FeCo3Ir9Rh3 (P-1) by ML-r2SCAN -> Drude plasma energy ħΩ_p 3.30 eV
In11SiAg4Te20 (F-43m) by ML-r2SCAN -> r2SCAN plasma frequency 1.29 eV
Ca3Ag4Sb21Au11 (P63/mcm) by ML-r2SCAN -> Drude plasma energy ħΩ_p 2.82 eV
Cu₂BiTe₅Pd₅ (P6̄2m) by ML-r2SCAN+rVV10 -> Drude plasma energy ħΩ_p 3.59 eV
YSiGe₄Pd₉ (P2/m) by ML-r2SCAN -> Drude plasma energy ħΩ_p 3.42 eV
CaLa₂Zn (P6₃mc) by ML-r2SCAN -> Drude plasma energy ħΩ_p 1.79 eV
BaSrPd₄Sn₂ (P6̄m2) by ML-r2SCAN -> Drude plasma energy ħΩ_p 5.39 eV
Zn8AgAu2 (C2/m) by ML-r2SCAN -> Drude plasma energy ħΩ_p 7.40 eV
Ti₄Co₃Rh₂ (C2/m) by ML-r2SCAN -> Drude plasma energy ħΩ_p 2.71 eV
Pd2AuSn2 (Cmc21) by ML-r2SCAN -> Drude plasma energy ħΩ_p 4.66 eV
Mg₄IrAu₃ (P4/mmm) by ML-r2SCAN -> Drude plasma energy ħΩ_p 6.58 eV
La₂CoGa₈ (P4/mmm) by ML-r2SCAN -> Drude plasma energy ħΩ_p 4.40 eV
PtSiBi (C2/m) by ML-r2SCAN -> Drude plasma energy ħΩ_p 4.85 eV
SrMn₃Fe₃P₄ (P6̄m2) by ML-r2SCAN -> Drude plasma energy ħΩ_p 1.81 eV
Cs₂Mg₃ScF₁₂ (R3̄m) by ML-r2SCAN -> Drude plasma energy ħΩ_p 0.55 eV
Pu₂Rh₁₇Pb₇C₅ (Pmm2) by ML-r2SCAN -> Drude plasma energy ħΩ_p 1.83 eV